Estimates for ideal, clean interfaces

Within estimated r2SCAN+rVV10, the MnSb (10-10) (P6_3/mmc)/ZrO2 (110) (Fm-3m) interface (remark: this method failed a lab check: work of separation) is found to have a work of interfacial separation of 0.7 J/m².

the Co (10-11) (P6_3/mmc)/Ta (111) (Im-3m) interface was studied in estimated r2SCAN+rVV10, where its work of interfacial separation equals 4.43 J/m².

Within estimated r2SCAN+rVV10, the ScB12 (100) (Fm-3m)/ZrO2 (100) (Pca2_1) interface (remark: this method failed a lab check: work of separation) is found to have a work of interfacial separation of 2.44 J/m².

the Si (111) (Fd-3m)/Na3P (10-10) (P6_3/mmc) interface was studied in estimated r2SCAN+rVV10, where its work of interfacial separation equals 1.48 J/m².

the Nb3Pt (110) (Pm-3n)/ZnS (100) (F-43m) interface was studied in estimated r2SCAN+rVV10 (remark: this method failed a lab check: work of separation), where its work of interfacial separation equals 2.82 J/m².

a film of La (001) on MgGa2O4 (001) was studied in estimated r2SCAN+rVV10 (remark: this method failed a lab check: a work of adhesion's change between two substrates), where its work of separation (WoS) equals 1.53 J/m².

Fd-3m SrPd2(100) on Pm-3m NdZn(100) was studied in estimated r2SCAN+rVV10, where its work of interfacial separation equals 2.61 J/m².

Within estimated r2SCAN+rVV10, F-43m NbFeSb(110) on F-43m ZrCoBi(100) is found to have a work of interfacial separation of 2.39 J/m².